These calculated values have been blurred a little, so none is exact

Crystal	Case	Method	Pair binding energy (neutral pair from neutral constituents, positive = bound) [eV]
w-aluminum nitride	Zn-Ca pair (Zn$_{\mathrm{Al}}$–Ca$_{\mathrm{Al}}$)	approximate DFT-HSE06	0.53